# Approximate values from a learned model for known or invented materials

With ML-r2SCAN+rVV10 with HSE06 band edges, we obtain for P21/m PbTi3O7(001) on Fm-3m RbI(110) a valence offset (film less substrate) of -0.51 eV.
Calculations on CsIr$_5$S$_8$ (space group C2/m, No. 12) with ML-r2SCAN meta-GGA yield a bulk modulus of 93 GPa.
With ML-r2SCAN meta-GGA, we obtain for glassy TiO$_2$-Al$_2$O$_3$-HfO$_2$ (31.9 mol% HfO$_2$ and 22.7 mol% Al$_2$O$_3$, balance TiO$_2$) (remark: a learned potential made the glass) a static dielectric constant of 17.7.
With ML-HSE06 on a learned potential's paths, we obtain for La vacancy diffusion in lanthanum pentaphosphide (LaP$_5$) (space group P2$_1$/m, No. 11) (ion charge: 3, path: the easiest) a migration barrier of 1.49 eV.